| Formula | Theory | Remark | Static dielectric constant ε_0 |
|---|---|---|---|
| amorphous Si70Zr30 oxynitride with 71% N | ML-r2SCAN | a learned potential made the glass | 12.9 |